Estimated by a model fitted to DFT

NaTmS₂(0001)/InSiTe₃(0001) interface; ML-r2SCAN+rVV10; W_sep 0.28 J/m^2
I-4 Zr3Te(100) on Pm-3m LaCd(100); ML-r2SCAN+rVV10; W_sep 2.35 J/m^2
R-3m Ba3As2O8(01-12) on Fm-3m MnSe(100); ML-r2SCAN+rVV10; W_sep 0.84 J/m^2
Fm-3m ThP(100) on Fm-3m NbN(100); ML-r2SCAN+rVV10; W_sep 1.43 J/m^2
HfB₂(112̄0)/ZrIr₃(110) interface; ML-r2SCAN+rVV10; W_sep 5.53 J/m^2
Na(110)/MgB₂(101̄1) interface; ML-r2SCAN+rVV10; W_sep 1 J/m^2
Mo₃Te₄(101̄1)/AuZn(100) interface; ML-r2SCAN+rVV10; W_sep 1.39 J/m^2
Ni(111) on olivine-structured BeAl₂O₄(100); ML-r2SCAN+rVV10 (remark: this method failed a lab check: a work of adhesion's change between two substrates); W_sep 1.8 J/m^2
MgPd(110)/TeO₂(101) interface; ML-r2SCAN+rVV10 (remark: this method failed a lab check: work of separation); W_sep 1.85 J/m^2
P42/mnm IrO2(100) on I-42d ZnGeAs2(110); ML-r2SCAN+rVV10 (remark: this method failed a lab check: work of separation); W_sep 1.91 J/m^2
Cr₅B₃(112)/CrO₂(110) interface; ML-r2SCAN+rVV10; W_sep 3.39 J/m^2
WB(001)/PtSe₂(0001) interface; ML-r2SCAN+rVV10; W_sep 1.17 J/m^2
I4/m Nb5Te4(110) on Pca21 ZrO2(100); ML-r2SCAN+rVV10 (remark: this method failed a lab check: work of separation); W_sep 1.07 J/m^2
CrO₂(110)/CrSi₂(101̄0) interface; ML-r2SCAN+rVV10 (remark: this method failed a lab check: work of separation); W_sep 3.03 J/m^2
Nb(110)/Mo₂C(010) interface; ML-r2SCAN+rVV10; W_sep 4.92 J/m^2
I41/amd YSi2(001) on P-3m1 La2O2Se(01-11); ML-r2SCAN+rVV10 (remark: this method failed a lab check: work of separation); W_sep 0.9 J/m^2